Machine-learning estimates, not calculations

{"compound": "zincite (zinc(II) oxide)", "system": "F–Cu complex (F_O–Cu_i)", "method": "ML-estimated HSE06 hybrid DFT", "remark": "shallow levels aren't counted", "(3+/2+) defect level above the top of the valence band [eV]": 0.36}